Surrogate-model predictions

- α-quartz SiO2 [P3221], P on Si's site next to interstitial Na: ML-estimated HSE06 binding energy E_b (P_Si[−1] + Na_i[+1] → (P_Si-Na_i)[0], energy cost of separating the pair) 1.98 eV
- tetragonal SrTiO3 [I4/mcm, #140], Ga_Ti–Ni_i center: ML-estimated HSE06 binding energy E_b (Ga_Ti[−1] + Ni_i[0] → (Ga_Ti-Ni_i)[−1], energy cost of separating the pair) 0.24 eV
- AlN, Ca_Al–Cr_i center: ML-predicted HSE06 binding energy E_b (Ca_Al[−1] + Cr_i[0] → (Ca_Al-Cr_i)[−1], energy cost of separating the pair) 0.43 eV
- GaSb, platinum diffusing interstitially, q = +2: ML-predicted r2SCAN migration barrier 0.77 eV